ML estimates for possibly hypothetical materials (not calculations).

* YCuSi (P63/mmc), (11-28) surface: ML-r²SCAN directionally averaged tensile surface stress 0.8 N/m
* Li7Zr7Pd7Ru (P4/nmm): ML-r²SCAN volume 17 Å³ per atom
* F2Pt4ZnFe3 (P-4m2, tetragonal): ML-r²SCAN average interband ε₂ between 800 and 2500 nm 31
* GaZn2AgSe2S2 (Cm, monoclinic): ML-r2SCAN+rVV10 and r2SCAN highest longitudinal piezoelectric charge constant d 4 pC/N
* Ni6Cu3Zn7Ta2 (P2/m, monoclinic): ML-r²SCAN D_calc 10 g cm⁻³
* TiBaO3(310) surface (I4/m, tetragonal), from the bulk band edges: ML-HSE conduction band minimum below the vacuum level 2.5 eV
* In4GaCu3Ba2 (P-4m2, tetragonal): ML-r²SCAN elastic modulus c66 17 GPa
* junction between GaP1−xSbx (x = 0.5) and MgS0.625Se0.0625Te0.3125, strained to InP (001): ML-HSE06+SOC estimated band gap of MgS0.625Se0.0625Te0.3125 2.8 eV